Provenance: each value below was estimated by a machine-learned model emulating the named method, and none was calculated or measured. Some random noise has been added.

Note that the surrogate HSE06 defect-pair binding energy (all species neutral, positive for attraction) for C occupying one N site in the first coordination shell of an extra Pt atom between lattice sites in cubic BN is 5.5 eV.
Entry for the nearest-neighbour pair of interstitial Cu and an interstitial vanadium atom in fluorite CeO2: surrogate HSE06 complex binding energy (sum of the two neutral formation energies minus that of the neutral pair) = 0.87 eV.
With the surrogate HSE06 functional, the pairwise binding energy for the first-neighbour pair formed by the Ti-on-Sn substitution and the Li-on-Sn substitution in SnO2 (remark: all defects neutral) works out to about 0.6 eV.
With the surrogate HSE06 functional, the pairwise binding energy for the nearest-neighbour configuration of Fe on the Ga sublattice and a single Se atom replacing O in β-Ga2O3 (remark: all defects neutral) works out to -0.03 eV.
If surrogate HSE06 is used for Ru at an interstitial site paired with Be at a site normally held by Zn at nearest-neighbour distance in zinc-blende ZnTe (remark: all defects neutral), the resulting binding energy is about 0.7 eV.
Within surrogate HSE06, the defect binding energy (pair and separate parts all uncharged, positive means bound) for C on the N sublattice paired with one Ta atom in an interstitial position at nearest-neighbour distance in cubic BN comes to about 5.5 eV.
[surrogate HSE06] The neutral-pair binding energy for Fe occupying one B site immediately neighbouring the Nb_i defect in zinc-blende BAs is 1.6 eV.
At the surrogate HSE06 level, the binding energy (drop in energy from two distant neutral defects to one neutral pair) for a single F interstitial and one Nb atom in place of a host Si atom in adjacent positions in the 3C-SiC lattice is 2.9 eV.
Surrogate HSE06 predicts the defect binding energy (pair and separate parts all uncharged, positive means bound) for a vacancy on the Ga sublattice next to Y substituting for In in InGaAs2 (P-4m2) to be 0.96 eV.
According to surrogate HSE06, the neutral-pair binding energy (positive when the pair is more stable than its separate neutral parts) for the first-neighbour pair formed by Si substituting for Ti and an empty O lattice site in rutile TiO2 equals 0.6 eV.
The table lists the surrogate HSE06 neutral-pair binding energy (positive when the pair is more stable than its separate neutral parts) for substitutional Te on the O site with one Pd atom in place of a host Y atom as its nearest neighbour in Y2O3 as about 2.9 eV.
The short answer is that the surrogate HSE06 pair binding strength (energy by which the neutral pair lies below its separate neutral constituents) for the Cu interstitial directly beside La substituting for Al in α-Al2O3 is about 0.8 eV.
Property: complex binding energy (sum of the two neutral formation energies minus that of the neutral pair); system: a single Zn adatom and the Bi_Mo substitutional defect on neighbouring sites in monolayer MoTe2; surrogate HSE06 value: 2.3 eV.
Surrogate HSE06 predicts the pair binding strength (energy by which the neutral pair lies below its separate neutral constituents) for diamond with Cu at an interstitial site sitting right next to a single B interstitial to be 3.61 eV.
Note that the surrogate HSE06 pair dissociation energy (energy needed to split the neutral pair into isolated neutral defects) for the 1NN complex of the Sb_W substitutional defect with Fe on the W sublattice in monolayer WSe2 is 1.1 eV.
At the surrogate HSE06 level, the defect-pair binding energy (all species neutral, positive for attraction) for Se on the O sublattice and a single Sb atom replacing O on neighbouring sites in SrTiO3 is 1.2 eV.
